Machine-learning estimates, not calculations

Within ML-predicted r2SCAN+rVV10, Ti(10-11) [P6$_{3}$/mmc] on SiO$_{2}$(10-10) [P3$_{2}$21] (remark: this method failed a lab check: work of separation) is found to have a W$_{sep}$ of 3.89 J m-2.

a film of Y(0001) on Ti-terminated Ti$_{2}$GaC(0001) was studied in ML-predicted r2SCAN+rVV10 (remark: this method has passed no lab check, and failed one on pairs that react), where its W$_{sep}$ equals 3.02 J m-2.